- orthorhombic Lu₂H₃As₃O₉ in Pnma: ML-HSE06 (remark: without LO-TO splitting) highest phonon wavenumber at q = 0 (without LO–TO splitting) 3270 cm⁻¹
- TiSb₂/Ge (001) interface: ML-r²SCAN with HSE06 band edges (remark: this method failed a lab check) n-SBH 0.5 eV
- tetragonal Ga₁₂TiU₃ in P4/mmm: ML-r²SCAN free-carrier plasma frequency 3.6 eV
- monoclinic CoNa₂SiO₄, (010) facet, from the bulk band edges: ML-HSE06 VBM depth below vacuum 5.3 eV
- hexagonal NbAu₂ (10-10) grown on orthorhombic SrSnO₃ (001): ML-r²SCAN+rVV10 (remark: this method failed a lab check) ideal work of separation (W_sep) 3.4 J/m^2
- β-(Al₀.₇₅Ga₀.₂₅)₂O₃/β-(Al₀.₃₇₅Ga₀.₆₂₅)₂O₃ grown on β-Al₀.₅Ga₁.₅O₃(001): an ML model of a dielectric-dependent hybrid+SOC (remark: this method failed a lab check) conduction-band edge of the second layer above that of the first layer -0.7 eV
- tetragonal Sn in I4₁/amd, dilute In impurity: ML-r²SCAN heat of solution ΔH_sol from the pure element 0.2 eV
- triclinic Fe₃ZrEr₃Li₃Se₈S₆ in P-1: ML-r²SCAN electron effective mass m* 2.3 m₀